Surrogate-model predictions (not simulated directly)

When C5Zr6 in #12 is calculated with ML-r2SCAN, the 400–700 nm absorption cross section per volume of a sphere in water in the small-particle limit is 14.0 μm²/μm³.